## CaCoTm2 in Cmmm
ML-r2SCAN results
spectral reflectance R(λ) at 450 nm: 49.8 %

## NbFeNi2Pt3Rh in P2/m
ML-r2SCAN results
spectral reflectance R(λ) at 450 nm: 63.5 %

## AgLi6RhO6 in R-3m
ML-r2SCAN results
spectral reflectance R(λ) at 450 nm: 13.3 %

## SrCuIn5 in I4/mmm
ML-r2SCAN results
spectral reflectance R(λ) at 450 nm: 73.5 %

## Mg3Ca2Ga in Fd-3m
ML-r2SCAN results
spectral reflectance R(λ) at 450 nm: 64.0 %

## LaSc2Ni2 in P-3m1
ML-r2SCAN results
spectral reflectance R(λ) at 450 nm: 51.0 %

## Ca2Zn20Pd9S2 in P4/nmm
ML-r2SCAN results
spectral reflectance R(λ) at 450 nm: 54.0 %

## W16Mo15Ru in Cm
ML-r2SCAN results
spectral reflectance R(λ) at 450 nm: 56.8 %

## Ba2FeIr4O4 in Fmmm
ML-r2SCAN results
spectral reflectance R(λ) at 450 nm: 40.5 %

## Zr3Sc2CuGe3O in R3m
ML-r2SCAN results
spectral reflectance R(λ) at 450 nm: 46.1 %

## Au5Sb7 in P-3m1
ML-r2SCAN results
spectral reflectance R(λ) at 450 nm: 78.3 %

## CaReO4 in Cmcm
ML-r2SCAN results
spectral reflectance R(λ) at 450 nm: 10.8 %

## ScF6Zn6 in Immm
ML-r2SCAN results
spectral reflectance R(λ) at 450 nm: 37.1 %

## La2Pd2As in C2/m
ML-r2SCAN+rVV10 results
spectral reflectance R(λ) at 450 nm: 41.5 %

## PtSr2Cu in Cmcm
ML-r2SCAN+rVV10 results
spectral reflectance R(λ) at 450 nm: 41.4 %

## Mn5Bi in Cmmm
ML-r2SCAN results
spectral reflectance R(λ) at 450 nm: 45.7 %

## Y4Ag2VAl in R-3m
ML-r2SCAN results
spectral reflectance R(λ) at 450 nm: 44.2 %

## Cu5IrZn4 in P4/mmm
ML-r2SCAN results
spectral reflectance R(λ) at 450 nm: 54.5 %

## SiVCo6 in P4/mmm
ML-r2SCAN results
spectral reflectance R(λ) at 450 nm: 62.9 %

## ZrNbFe6 in P-6m2
ML-r2SCAN results
spectral reflectance R(λ) at 450 nm: 56.1 %

## CaMg2Pt2 in I4/mmm
ML-r2SCAN results
spectral reflectance R(λ) at 450 nm: 51.2 %

## SbPd6Au5 in Cmmm
ML-r2SCAN results
spectral reflectance R(λ) at 450 nm: 53.3 %

## LaSi4O12 in Im-3m
ML-r2SCAN+U results
spectral reflectance R(λ) at 450 nm: 5.9 %

## Sn4Sb3Te11S18 in P63/mmc
ML-r2SCAN+rVV10 results
spectral reflectance R(λ) at 450 nm: 39.6 %

## SrCa3Fe6Ru2Rh4 in R-3m
ML-r2SCAN results
spectral reflectance R(λ) at 450 nm: 55.6 %

## Ca3MgP in C2/m
ML-r2SCAN+rVV10 results
spectral reflectance R(λ) at 450 nm: 35.8 %

## YSr7Au2 in I4/mmm
ML-r2SCAN results
spectral reflectance R(λ) at 450 nm: 55.7 %

## MgCuNi4Al2 in R-3m
ML-r2SCAN results
spectral reflectance R(λ) at 450 nm: 43.8 %

## YZr2OsB in P4/mmm
ML-r2SCAN results
spectral reflectance R(λ) at 450 nm: 47.5 %

## LaRhPdIn in P-6m2
ML-r2SCAN results
spectral reflectance R(λ) at 450 nm: 49.5 %

## KMn3Al24Co6 in Cmmm
ML-r2SCAN results
spectral reflectance R(λ) at 450 nm: 51.7 %

## Ca3Mg6Zr4Ag4Sn2 in C2/m
ML-r2SCAN results
spectral reflectance R(λ) at 450 nm: 51.9 %